Machine-learning estimates, not calculations

{"compound": "alpha-Al2O3", "space_group": "R-3c", "system": "Ba on Al's site next to Hf on Al's site", "method": "ML-HSE06", "remark": "shallow levels aren't counted", "transition level ε(+/0) measured from the VBM [eV]": 1.2}
{"compound": "alpha-GaN", "system": "Cu in an interstitial position adjacent to Cr in an interstitial position (Cu_i–Cr_i)", "method": "surrogate HSE06", "remark": "shallow levels aren't counted", "transition level ε(3+/2+) measured from the VBM [eV]": 1.18}
{"compound": "HfZrO4", "space_group": "Pc", "system": "Te replacing O adjacent to Al replacing Zr (Te_O–Al_Zr), alloy with ordered site occupancy", "method": "surrogate HSE06", "remark": "shallow levels aren't counted", "transition level ε(3+/+) measured from the VBM [eV]": 1.77}
{"compound": "anatase TiO2", "space_group": "I4_1/amd", "system": "La replacing Ti adjacent to F replacing O (La_Ti–F_O)", "method": "ML-HSE06", "remark": "shallow levels aren't counted", "transition level ε(2+/+) measured from the VBM [eV]": 0.83}